Estimated by a model fitted to DFT

ML-estimated HSE06 predicts that interstitial Ru diffusion in YOF [R-3m] (rhombohedral, charge +4) has a rate-limiting migration barrier of 2.41 eV.

ML-estimated r2SCAN gives the interstitial W atom in charge state +1 in monoclinic ZrO2 an activation energy for migration of 3 eV.

estimated r2SCAN gives Br(Ti) diffusing via V(Ti) in TiN (rock-salt) an energy barrier for diffusion (excluding formation) of 3.87 eV.

surrogate r2SCAN predicts that Ta_Au + V_Au complex in Au (fcc) has a kinetic barrier to long-range diffusion of 1.19 eV.

estimated HSE06 predicts that the +1 state of Ni atom at an interstitial site in GaN [P63mc] (wurtzite) has a migration barrier of 0.86 eV.

surrogate r2SCAN gives the +2 state of Ru on C moving with a neighbouring V_C in SiC (4H) a migration barrier of 5.58 eV.

estimated r2SCAN gives the +2 state of interstitially diffusing Se in In2O3 (bixbyite) a migration barrier of 1.33 eV.

ML-estimated r2SCAN gives the +3 state of Fe in interstitial configuration in ZnTe (zinc-blende) a migration barrier of 0.75 eV.

ML-predicted r2SCAN gives Ge_i with charge -2 in Y3Al5O12 [Ia-3d] (garnet) a hopping barrier for long-range diffusion of 0.91 eV.

ML-predicted r2SCAN gives Nb-site Mg with an adjacent Nb vacancy in Nb (bcc) an energy barrier for diffusion (excluding formation) of 0.92 eV.

estimated r2SCAN predicts that the +2 state of Co_i in ZnS (zinc-blende) has a migration barrier of 0.5 eV.

ML-predicted r2SCAN gives the interstitial Au atom in the 0 charge state in C (diamond-cubic) a hopping barrier for long-range diffusion of 4.51 eV.